Estimates for ideal, clean interfaces

* SrTl(100)/IrAs$_3$(100) junction: surrogate r2SCAN+rVV10 (remark: this method failed a lab check: work of separation) W$_{sep}$ 2.3 J/m2
* YGa$_2$(0001)/TiO$_2$(101) (I4$_1$/amd) junction: surrogate r2SCAN+rVV10 (remark: this method failed a lab check: work of separation) W$_{sep}$ 2.5 J/m2
* ZrTe$_2$(0001)/TaN(10$\bar{1}$0) (P$\bar{6}$m2) junction: surrogate r2SCAN+rVV10 W$_{sep}$ 0.4 J/m2
* Fd-3m SrPd2(110) on Cmcm ZrGe2(010): surrogate r2SCAN+rVV10 W$_{sep}$ 2.7 J/m2
* P3121 BiPO4(10-10) on Cmc21 Ag2GeS3(100): surrogate r2SCAN+rVV10 W$_{sep}$ 0.4 J/m2
* Nb$_4$N$_5$(100)/AuI(001) junction: surrogate r2SCAN+rVV10 (remark: this method failed a lab check: work of separation) W$_{sep}$ 0.9 J/m2
* Pm-3m Pd3Sn(111) on Fm-3m Ag(110): surrogate r2SCAN+rVV10 W$_{sep}$ 2.2 J/m2
* ZrN(100)/CuInSe$_2$(110) junction: surrogate r2SCAN+rVV10 (remark: this method failed a lab check: work of separation) W$_{sep}$ 1.3 J/m2